Surrogate-model predictions

- TiAl(101) on TaN(10−11) (ε-TaN structure): ML-predicted r2SCAN+rVV10 (remark: this method has passed no lab check, and failed one on pairs that react) work of interfacial separation per unit area 3.47 J m-2
- film of fluorite-type NiSi2(111) on orthorhombic CaAg(010): ML-predicted r2SCAN+rVV10 interface separation energy 1.85 J m-2